A fitted model's guesses for real and hypothetical materials:

monoclinic PtGeS₃ in C2/m
functional: ML-hybrid DFT (HSE06)
predicted E_gap: 2.15 eV